# ML estimates (not first-principles results)

Q: What does ML-r2SCAN give for Zr2Ge3Te (Cmcm)?
A: The bulk modulus B<sub>0</sub> is 81 GPa.

Task: estimate the ML-r2SCAN+rVV10 result for the (0001) surface of Sb2Se (P-3m1).
Answer: surface formation energy 0.20 J m⁻²

Q: What does ML-r2SCAN give for Co<sub>66</sub>Ta<sub>18</sub>B<sub>4</sub>P<sub>12</sub> glass (at.%) (remark: a learned potential made the glass)?
A: The formation energy is -0.12 eV per atom.

Q: What does ML-HSE06 + spin-orbit coupling give for GaAs<sub>0.75</sub>P<sub>0.25</sub>/In<sub>0.25</sub>Al<sub>0.75</sub>As grown on GaSb(001) (remark: this method failed a lab check)?
A: The band offset CBM(In<sub>0.25</sub>Al<sub>0.75</sub>As) − CBM(GaAs<sub>0.75</sub>P<sub>0.25</sub>) is 0.62 eV.